Machine-learning estimates, not calculations

formula  case  theory  result
4H-SiC  Sn_C–Naᵢ  surrogate HSE06  binding energy E_b (positive = bound) for neutral pair from neutral constituents 0.38 eV
GaP  Ca_Ga–Hᵢ  ML-estimated HSE06  binding energy E_b (positive = bound) for (Ca_Ga-Hᵢ)²⁻ formed from Ca_Ga¹⁻ + Hᵢ¹⁻ -0.19 eV